| Crystal | Method | Remark | Unrelaxed interfacial separation energy per unit area [J/m^2] |
|---|---|---|---|
| largely disordered PbZn/a-ZrO2 gate stack, with 4.5 interfacial O atoms per nm² | ML-DFT-r2SCAN | a learned potential made the glass | 2.6 |
| crystalline Nb3MoN4/a-ZrO2 gate stack, with 2 interfacial O atoms per nm² | ML-DFT-r2SCAN | a learned potential made the glass | 3.8 |
| Ga3Be/a-ZrO2 gate stack | ML-DFT-r2SCAN | a learned potential made the glass | 1.5 |
| Ti3Ta on amorphous HfO2 | ML-DFT-r2SCAN | a learned potential made the glass | 4.0 |
| Ti3In/a-Al2O3 gate stack, with 7 interfacial O atoms per nm² | ML-DFT-r2SCAN | a learned potential made the glass | 2.3 |
| largely disordered La3Cr/a-Al2O3 gate stack | ML-DFT-r2SCAN | a learned potential made the glass | 3.6 |
| Ir3Au/a-Al2O3 gate stack | ML-DFT-r2SCAN | a learned potential made the glass | 0.9 |
| crystalline Ta3TiN4/a-Al2O3 gate stack, with 4.5 interfacial O atoms per nm² | ML-DFT-r2SCAN | a learned potential made the glass | 4.0 |
| PbHf on amorphous ZrO2 with 7 O/nm² between them | ML-DFT-r2SCAN | a learned potential made the glass | 3.8 |
| largely disordered RhV/a-HfO2 gate stack | ML-DFT-r2SCAN | a learned potential made the glass | 3.4 |
| Zr3Nb/a-Al2O3 gate stack | ML-DFT-r2SCAN | a learned potential made the glass | 3.7 |
| Nb3Zn on amorphous ZrO2 | ML-DFT-r2SCAN | a learned potential made the glass | 2.5 |